Predictions of a model fitted to DFT for possibly hypothetical materials (not calculations):

| Formula | Space group | Method | Remark | r2SCAN band gap with spin-orbit coupling [eV] |
|---|---|---|---|---|
| AgTaS4 | I41md | ML-r2SCAN + spin-orbit coupling | - | 0.33 |
| BaLa4Si5O17 | P21/m | ML-r2SCAN + spin-orbit coupling | - | 5.37 |
| HfO(SeO4) | Pnma | ML-r2SCAN + spin-orbit coupling | - | 3.67 |
| NaHf2SbO6 | R3 | ML-r2SCAN + spin-orbit coupling | - | 3.46 |
| C24H30Y2N2O10 | P-1 | ML-r2SCAN + spin-orbit coupling | - | 3.93 |
| C2H4O6P2Sn2 | P21/c | ML-r2SCAN + spin-orbit coupling | - | 4.02 |
| Cs11Ca6AuI22 | I4/mmm | ML-r2SCAN + spin-orbit coupling | - | 3.34 |
| CaCeTeO6 | P312 | ML-r2SCAN + spin-orbit coupling | - | 2.10 |
| SrGe(BO3)2 | C2/c | ML-r2SCAN + spin-orbit coupling | - | 4.93 |
| Cs2Zn2S3 | C2/m | ML-r2SCAN + spin-orbit coupling | - | 2.45 |
| Cs5HPd2Br8 | I-4 | ML-r2SCAN + spin-orbit coupling | - | 1.84 |
| C10H12Br4OS | P-1 | ML-r2SCAN + spin-orbit coupling | - | 2.90 |
| Mg8As3PI3Br | R3c | ML-r2SCAN + spin-orbit coupling | - | 2.22 |
| NaTlTe2O8 | Amm2 | ML-r2SCAN + spin-orbit coupling | - | 0.96 |
| K2ZnPH | P21/m | ML-r2SCAN + spin-orbit coupling | - | 2.28 |
| KZnPdS5 | P21/m | ML-r2SCAN + spin-orbit coupling | - | 1.06 |
| CaPdTeO6 | P-31c | ML-r2SCAN + spin-orbit coupling | - | 2.24 |
| BaCuScSe3 | P21/m | ML-r2SCAN + spin-orbit coupling | - | 0.60 |
| Ra2SiO4 | I4/mmm | ML-r2SCAN + spin-orbit coupling | - | 3.53 |
| Cs3NaMnF11 | I41/a | ML-r2SCAN + spin-orbit coupling | - | 0.61 |
| LaPtSbO6 | P312 | ML-r2SCAN + spin-orbit coupling | - | 2.68 |
| MgGaON | Pca21 | ML-r2SCAN + spin-orbit coupling | - | 2.60 |
| MgTiIr2Sb2 | Pm | ML-r2SCAN + spin-orbit coupling | - | 0.65 |
| RbPaI6 | R-3m | ML-r2SCAN + spin-orbit coupling | - | 1.10 |
| Ho2YNbO7 | P-6m2 | ML-r2SCAN + spin-orbit coupling | 4f levels left out | 3.21 |
| Li3WN3 | Pm-3m | ML-r2SCAN + spin-orbit coupling | - | 1.56 |
| Cs2BaH4 | Pnma | ML-r2SCAN + spin-orbit coupling | - | 3.19 |
| Hg2ZnSeS2 | Cmc21 | ML-r2SCAN + spin-orbit coupling | - | 0.47 |
| Ag2ZrSeS2 | P21/m | ML-r2SCAN + spin-orbit coupling | - | 0.88 |
| C9H10FNO5S | P-1 | ML-r2SCAN + spin-orbit coupling | - | 3.24 |
| SrBrCl | Pnma | ML-r2SCAN + spin-orbit coupling | - | 5.53 |
| Ag2HgSnSe3S | Cm | ML-r2SCAN + spin-orbit coupling | - | 0.08 |